# Properties predicted by machine learning for real and hypothetical materials (not first-principles results)

[ML-HSE06] Cu2CaO3 (Pmmn), (113) face, from the bulk band edges: ionization potential = 5.72 eV
[ML-HSE06] Ag2In2TiTe4 (P42/mcm): predicted band gap = 0.80 eV
[ML-r²SCAN+rVV10] C4H6N6Se6 (P-1): mean electron mass = 1.58 electron masses
[an ML model of an optimally tuned hybrid with spin-orbit coupling] Rb2Li3CuSeS2 (C2/c): predicted band gap = 3.73 eV
[ML-HSE06 + spin-orbit coupling] In0.1875Ga0.8125As0.5625P0.4375/In0.3125Al0.6875As0.5P0.5 heterojunction, pseudomorphic on InP(110) (remark: this method failed a lab check): hole barrier from the first layer into the second = 0.40 eV
[ML-r2SCAN] RbBa2PaS5 (Immm): electronic permittivity by r2SCAN = 4.90
[ML-r²SCAN and PBEsol+U] AgCrPtSe4 (Imma): static permittivity = 18.6
[ML-r²SCAN+rVV10] K2NaScCl6 (Cmcm): mean electron mass = 6.4 electron masses
[ML-r2SCAN] Ca5Si2As6 (Pbam): energy of formation = -1.02 eV per atom
[ML-r²SCAN+U and HSE06] BaNiGaO6 (P312): static permittivity = 12.9
[ML-r²SCAN+rVV10] BL AgC3NH4Br (remark: this method failed a lab check): work of separation = 0.272 J/m²
[ML-r2SCAN] amorphous B60Al17Zr17Sr6 oxide (remark: a learned potential made the glass): static dielectric constant = 7.5